P6<sub>3</sub>/mmc Co(10-11) on P-4m2 Si<sub>3</sub>Ge(112) [diamond structure (110)], coincidence cell 2
functional: ML-r2SCAN+rVV10
remark: this method failed a lab check
work of separation: 3.59 J/m²

Ce(001) on Nb2O5(111) (B-type pentoxide structure)
functional: ML-r2SCAN+rVV10
remark: this method failed a lab check
work of separation: 2.57 J/m²

Ba<sub>3</sub>P<sub>2</sub>F<sub>4</sub> (No. 20)
functional: ML-DFT-r2SCAN
formation energy: -3.07 eV per atom

Sr<sub>6</sub>Co<sub>6</sub>IBr<sub>2</sub> (No. 187), (0001) surface
functional: ML-RPBE
adsorption energy of S by RPBE: -1.45 eV

Y<sub>9</sub>Rh<sub>2</sub>Te<sub>7</sub> (No. 71)
functional: ML-r2SCAN+rVV10
bulk modulus: 61 GPa

KGdAc<sub>2</sub>O<sub>4</sub>I<sub>2</sub> (No. 123)
functional: ML-r2SCAN+rVV10
electron effective mass: 1.04 electron masses

TiP<sub>2</sub>O<sub>7</sub> (No. 14)
functional: ML-DFT-r2SCAN
hole mass: 7.4 m_e

Se-Ge-Ca-S glass (43 at.% Ge, 6 at.% Ca and 6 at.% S, balance Se)
functional: ML-DFT-r2SCAN
remark: a learned potential made the glass
static dielectric constant: 18.4

Sc<sub>24</sub>SnGe<sub>4</sub>TcO<sub>48</sub> (No. 8)
functional: ML-DFT-r2SCAN
bulk modulus: 171 GPa

HfS<sub>3</sub> (No. 63), N<sub>S</sub>, in the growth that favours it most
functional: ML-r2SCAN+rVV10 with HSE06 band edges
remark: further charges may be stable
formation energy with Fermi level in mid gap: 2.61 eV

BaLa<sub>8</sub>NbSn<sub>4</sub>Ir (No. 5)
functional: ML-DFT-r2SCAN
plasma frequency: 1.40 eV

CaSO<sub>4</sub> (No. 152)
functional: ML-DFT-r2SCAN
electronic permittivity: 2.53